Y<sub>4</sub>In<sub>3</sub>CoGe<sub>7</sub>Ru (#123); ML-r2SCAN meta-GGA; bulk elastic modulus: 87 GPa
LiTa<sub>6</sub>In<sub>2</sub>B<sub>3</sub>Tl<sub>2</sub> (#164); ML-r2SCAN meta-GGA; bulk elastic modulus: 109 GPa
zinc nickel nitride (Zn<sub>2</sub>Ni<sub>3</sub>N<sub>2</sub>) (#27); ML-r2SCAN meta-GGA; bulk elastic modulus: 158 GPa
BaTi3Zn4 (Fmmm); ML-r2SCAN+rVV10; bulk elastic modulus: 67 GPa